Ti3C (titanium carbide) (P-3m1), (0001) facet by ML-r2SCAN+rVV10 -> work function φ 4.66 eV
MnFe2Ge3 (manganese iron germanide) (Cmmm), (1 0 1) facet by ML-r2SCAN -> work function φ 4.58 eV
Ho-Rh compound HoRh (Pm-3m), (3 1 0) facet by ML-r2SCAN -> work function φ 3.22 eV
Hf-Nb-Pd-Au compound Hf3Nb6Pd5Au5 (P4/nmm), (0 0 1) facet by ML-r2SCAN -> work function φ 4.64 eV